Surrogate-model predictions

[ML-r2SCAN] 4H-carborundum, Cr_{i} diffusion, +2 charge state: migration barrier = 3.12 eV